formula	space group	method	distance to the next valence band of its spin [eV]
monoclinic Cu1 In2 O10 Sc4	P21/c	ML-DFT-r2SCAN	0.00
monoclinic K1 La1 Ni1 O3	C2/m	ML-DFT-r2SCAN	0.01
La2YMoS6	Pm	ML-DFT-r2SCAN	0.09
Rh(MoO4)2	P21	ML-r²SCAN+rVV10	0.02
tetragonal F11 Fe3 Zr1	I4/mmm	ML-DFT-r2SCAN	1.21
monoclinic Fe2 Ga4 O21 Si6	C2/m	ML-r²SCAN+U	0.02
Dy3MnGaS7	P63	ML-DFT-r2SCAN	0.00
InGdH2Br4	P-6m2	ML-r²SCAN+rVV10	0.22
monoclinic Mn1 O5 Zn4	Cm	ML-r²SCAN+U	0.01
cubic Fe2 O12 Pb3 Ru3	Ia-3d	ML-r²SCAN+U	0.00
Mn4Sn4Te3SeO24	Ima2	ML-r²SCAN+U	0.05
Cs4NpO5	I4/m	ML-DFT-r2SCAN	0.52
monoclinic Co1 Ga1 O6 S1	C2/c	ML-r²SCAN+U	0.01
triclinic ordered Na3CrBr0.75Cl5.25	P-1	ML-r²SCAN+U+rVV10	0.01
triclinic Cr2 Mn1 O24 P6 Sn3	P1	ML-r²SCAN+U	0.62
orthorhombic La1 Mn3 Ni2 O18 Sr3 W3	C222	ML-r²SCAN+U	0.02
Cd3Ni12HgO16	R-3m	ML-r²SCAN+U	0.02
orthorhombic Cr2 F11 V1 W1	Pna21	ML-r²SCAN+U	0.00
Y6IrCl10	P-1	ML-r²SCAN+rVV10	0.21
monoclinic Co1 Fe2 O6 Te1	C2/c	ML-r²SCAN+U	0.01
triclinic C4H16Cl3CeO4	P-1	ML-r²SCAN+rVV10	0.01
MnZnNiGeO6	Pc	ML-r²SCAN+U	0.00
CrAgP4O12	P21/c	ML-r²SCAN+U	0.00
monoclinic Cu2 O7 Ta2	C2/c	ML-r²SCAN+U	0.00
monoclinic Fe2 O19 Ti8	C2	ML-r²SCAN+U	0.03
Be35MoO36	P3m1	ML-DFT-r2SCAN	0.05
KInFeO3	C2/c	ML-r²SCAN+U	0.22
rhombohedral Al2 Ga1 O6 V1	R3	ML-r²SCAN+U	0.01
monoclinic Ca1 F6 Fe1 K1	P21/c	ML-r²SCAN+U	0.00
triclinic nickel pyrovanadate (Ni2V2O7)	P1	ML-r²SCAN+U	0.05
monoclinic B1 F8 Ga1 Mo1	Cc	ML-r²SCAN+U	0.02
monoclinic Al1 Co1 O6 Te1	C2/c	ML-r²SCAN+U	0.01